Values estimated by a neural network for known or invented materials (not first-principles results)

With ML-DFT-r2SCAN, we obtain for a neutral O vacancy in CaSnO3 (Cmcm) (O-rich) a formation energy of 4.66 eV. Calculations on VPt on AlGaAs2(110) with ML-DFT-r2SCAN yield an interface energy of 0.83 J/m².